Machine-learning estimates, not calculations

formula  functional  remark  ideal work of separation (W_sep) [J m-2]
Fm-3m thorium(110)/P6/mmm YCu₅(0001) interface  ML-r2SCAN+rVV10  -  2.6
Pm-3m BaNbO3(110) on Cmcm KCuO2(010)  ML-r2SCAN+rVV10  this method failed a lab check: work of separation  0.5
Cmcm titanium disilicide (021)/Pm-3m strontium titanate (110) interface  ML-r2SCAN+rVV10  this method failed a lab check: work of separation  1.3
P-3m1 CaZn₂P₂(0001)/P-3m1 MgAl₂C₂(0001) interface  ML-r2SCAN+rVV10  -  1
R-3m PdCoO2(01-15) on R-3c AlF3(10-14)  ML-r2SCAN+rVV10  this method failed a lab check: work of separation  0.8
Fd-3m PrPt₂(110)/I4₁/amd hafnium silicate (101) interface  ML-r2SCAN+rVV10  this method failed a lab check: work of separation  2.1
Fm-3m Cu(100) on Pa-3 PdSb2(100)  ML-r2SCAN+rVV10  -  1.9
Pnma strontium carbonate (100)/P6₃/mmc potassium arsenide (0001) interface  ML-r2SCAN+rVV10  -  0.5
Pm-3m Ba₃SnO(111)/P4/mmm NbRu(101) interface  ML-r2SCAN+rVV10  -  2.2
Fd-3m LaMg₂(100)/Fm-3m lithium telluride (110) interface  ML-r2SCAN+rVV10  this method failed a lab check: work of separation  0.7
Fm-3m rubidium hexachlorotellurate (110)/F-43m gallium antimonide (110) interface  ML-r2SCAN+rVV10  -  0.6
Pnma palladium monosilicide (101)/Fm-3m scandium antimonide (100) interface  ML-r2SCAN+rVV10  -  1.6
R-3m KErTe₂(10-14)/P-3m1 tin disulfide (0001) interface  ML-r2SCAN+rVV10  -  0.3
Cmcm tantalum monoboride (001)/Pm-3m barium stannate (100) interface  ML-r2SCAN+rVV10  this method failed a lab check: work of separation  3.2
P4/mbm Mo₃B₂(110)/Im-3m niobium(110) interface  ML-r2SCAN+rVV10  -  5.4
Cmcm TiSi2(010) on P-421m BaS3(001)  ML-r2SCAN+rVV10  this method failed a lab check: work of separation  2.3